Machine-learning estimates, not calculations

ML-estimated r²SCAN+rVV10 predicts that P6/mmm CoSn(10-10) on top of Cmc2_1 Ge2ON2(110) (remark: this method failed a lab check: work of separation) has a work of separation of 2 J/m². ML-estimated r²SCAN+rVV10 gives P6_3/mmc Hf(10-11) on top of P6_3/mcm Zr5Al3C(10-10) a work of separation of 3.3 J/m². ML-estimated r²SCAN+rVV10 predicts that Cr(110) on a Nb2O5(110) substrate (remark: this method failed a lab check: a work of adhesion's change between two substrates) has a work of separation of 1.9 J/m². ML-estimated r²SCAN+rVV10 predicts that Fm-3m Pt(111) on I-43d Bi4Si3O12(100) (remark: this method failed a lab check: work of separation) has a work of separation of 1.3 J/m². ML-estimated r²SCAN+rVV10 predicts that P-3m1 Ti2O(0001) on P6/mmm HfB2(10-11) has a work of separation of 4.6 J/m². ML-estimated r²SCAN+rVV10 gives Fm-3m Ni(100) on top of I4_1/amd LuVO4(110) (remark: this method failed a lab check: work of separation) a work of separation of 1.4 J/m². ML-estimated r²SCAN+rVV10 predicts that P-3m1 Ho2O2Se(01-11) on top of P-3m1 ThCu2P2(10-11) has a work of separation of 1.2 J/m². ML-estimated r²SCAN+rVV10 predicts that Fm-3m Cs2TeCl6(110) on top of Fm-3m GeTe(111) has a work of separation of 0.3 J/m².